Estimates for ideal, clean interfaces

ML-estimated r2SCAN+rVV10 predicts that R-3m CaCN2(01-12) on Fm-3m SnTe(100) has a W_sep of 0.37 J m-2.
ML-estimated r2SCAN+rVV10 predicts that Cu3Au(100) (Pm-3m) on top of Ca2Al2O5(110) (Ima2) (remark: this method failed a lab check: work of separation) has a W_sep of 1.29 J m-2.
ML-estimated r2SCAN+rVV10 predicts that PdSb2(111) (Pa-3) on top of Dy(0001) (P6_3/mmc) has a W_sep of 2.99 J m-2.
ML-estimated r2SCAN+rVV10 predicts that Cu2SnTe3(101) (Imm2) on top of ZnS(0001)A (P6_3mc) (remark: this method failed a lab check: work of separation) has a W_sep of 0.64 J m-2.
ML-estimated r2SCAN+rVV10 gives HgCdTe2(112) (P-4m2) [zincblende (110)] on top of GaN(110) (F-43m) a W_sep of 0.82 J m-2.
ML-estimated r2SCAN+rVV10 predicts that ScAuSn(110) (F-43m) on top of LaTaO4(100) (P2_1/c) has a W_sep of 1.02 J m-2.
ML-estimated r2SCAN+rVV10 predicts that Im-3m Cr(110) on Fm-3m ThN(100) has a W_sep of 2.18 J m-2.
ML-estimated r2SCAN+rVV10 predicts that Fm-3m LaS(100) on P63/mmc Ti2GaC(0001) has a W_sep of 2.05 J m-2.
ML-estimated r2SCAN+rVV10 predicts that Mo3Ga(110) (Pm-3n) on top of BeSiN2(010) (Pna2_1) (remark: this method failed a lab check: work of separation) has a W_sep of 2.93 J m-2.
ML-estimated r2SCAN+rVV10 gives P21/m Bi2In4S9(100) on P4mm BaTiO3(110) a W_sep of 0.77 J m-2.
ML-estimated r2SCAN+rVV10 predicts that Sn(101) (I4_1/amd) on top of Co2B(110) (I4/mcm) has a W_sep of 3.45 J m-2.
ML-estimated r2SCAN+rVV10 gives MoO2(101) (P4_2/mnm) on top of RbTbS2(10-14) (R-3m) (remark: this method failed a lab check: work of separation) a W_sep of 1.01 J m-2.
ML-estimated r2SCAN+rVV10 gives Nb3Au(110) (Pm-3n) on top of LiTa3O8(110) (C2/c) (remark: this method failed a lab check: work of separation) a W_sep of 2.41 J m-2.
ML-estimated r2SCAN+rVV10 predicts that Fm-3m Ni(111) on Cmc21 Si2N2O(010) (remark: this method failed a lab check: work of separation) has a W_sep of 2.31 J m-2.
ML-estimated r2SCAN+rVV10 gives P63/mmc Nb2GaC(0001) on F-43m ZnSe(110) (remark: this method failed a lab check: work of separation) a W_sep of 2.62 J m-2.
ML-estimated r2SCAN+rVV10 predicts that C(100) (Fd-3m) on top of ScAuSn(100) (F-43m) has a W_sep of 2.5 J m-2.